Learned estimates of DFT results for known or invented materials:

With ML-r²SCAN+rVV10, we obtain for PbFCl-type BaHCl(001) on top of rhombohedral CuAlO2(01-12) (remark: this method failed a lab check) a work of separation of 0.42 J/m².

Calculations on cubic Rb2S(111) on top of cubic GaAs(110) with ML-r²SCAN+rVV10 (remark: this method failed a lab check) yield a work of separation of 0.21 J/m².

With ML-r²SCAN+rVV10, we obtain for orthorhombic MoP2(111) on top of tetragonal BaWO4(001) (remark: this method failed a lab check) a work of separation of 0.69 J/m².

With ML-r²SCAN+rVV10, we obtain for cubic LaSe(100) on top of cubic Ge(111) (remark: this method failed a lab check) a work of separation of 1.68 J/m².